Every entry in this file is a machine-learned estimate of what the listed functional would return, not a calculated or measured result. Some random noise has been added.

Note on the Li/Ge(110) heterointerface hosting a single P atom replacing Ge (remark: an idealized interface): interfacial segregation energy (energy at the preferred interface site, taking the semiconductor interior as zero) with ML-r2SCAN is -1.3 eV.
For one F atom in an interstitial position at the interface of V2H (relaxed from COD 2300580) on Si(001) (remark: an idealized interface), ML-r2SCAN gives the best-site segregation energy (interface minus semiconductor interior) as -1.6 eV.
For the interface segregation energy (lowest-energy interface site minus semiconductor bulk site) for Mo at an interstitial site at the interface of SiGe(001) with an overlayer of Ni2Si (Co2Si type) (remark: an idealized interface), the ML-r2SCAN value is -2.4 eV.
The dopant segregation energy for one Al atom in an interstitial position at the buried interface of amorphous Ti0.8Zr0.2O2-covered Ge(001) (remark: an idealized interface; a learned potential made the glass), according to ML-r2SCAN, is -5.8 eV.
Evaluating the solute segregation energy (energy with the dopant at its preferred interface site less that with it in the semiconductor) for interstitial Mo sitting between the ZrRh3 film and the Si(001) surface (remark: an idealized interface) with ML-r2SCAN gives -1.7 eV.
Note on the Sc interstitial in the interfacial region of Ca/Si(001) (remark: an idealized interface): interface segregation energy with ML-r2SCAN is -0.75 eV.
The ML-r2SCAN value of the solute segregation energy (energy with the dopant at its preferred interface site less that with it in the semiconductor) for the Fe/Ge(110) heterointerface hosting Sb on a host lattice site (remark: an idealized interface) is -1.52 eV.
Note that the ML-r2SCAN bulk-to-interface segregation energy for the Nb_i defect at the boundary between SiGe(001) and a film of Y (remark: an idealized interface) is -2.0 eV.
Q: What is the ML-r2SCAN segregation energy per dopant atom for an interface between RhSn and Si(111) containing the P-on-Si substitution (remark: an idealized interface)? A: -1.03 eV.
The bulk-to-interface transfer energy (dopant energy at the best interface site minus that in the semiconductor) for As on the Si sublattice at the junction of SrSi and Si(110) (remark: an idealized interface), according to ML-r2SCAN, is about -1.4 eV.
In this work, the energy of segregation (dopant at the optimal interface site minus dopant in the semiconductor) for the amorphous Mg0.8Al0.2O1.1/Si(001) interface with B at a site normally held by Si (remark: an idealized interface; a learned potential made the glass) at the ML-r2SCAN level is about -0.11 eV.
Entry for amorphous ScTaO4 on Si(001) with interstitial Cr at the interface (remark: an idealized interface; a learned potential made the glass): ML-r2SCAN minimum segregation energy (interface minus semiconductor interior, at the most favourable site) = -0.3 eV.
In ML-r2SCAN, the bulk-to-interface transfer energy (dopant energy at the best interface site minus that in the semiconductor) associated with one Mn atom in an interstitial position at the plane of contact between La (fcc) and Ge(001) (remark: an idealized interface) is about -2.48 eV.
The segregation energy (minimum dopant energy over interface sites minus its energy within the semiconductor) for a single C interstitial at the junction of VSi2 and SiGe(001) (remark: an idealized interface), according to ML-r2SCAN, is -2.4 eV.
Using ML-r2SCAN, we find that the interfacial dopant segregation energy for the ZrB12 (relaxed from COD 8100741)/Si(110) interface with an interstitial N atom (remark: an idealized interface) is -1.7 eV.
The ML-r2SCAN result for the segregation energy per dopant atom of IrO2 on Si(001) with substitutional Al at the interface (remark: an idealized interface) is -1.3 eV.
ML-r2SCAN predicts the minimum segregation energy (interface minus semiconductor interior, at the most favourable site) for one Co atom in an interstitial position at the plane of contact between La5Si3 and Ge(001) (remark: an idealized interface) to be -2.8 eV.
